Estimated by a model fitted to DFT

formula, case, method, equilibrium binding energy at the conduction band's bottom [eV]
monoclinic HfO2, vacancy left by a missing O atom as a nearest neighbour of the Cu interstitial, surrogate HSE06, 1.47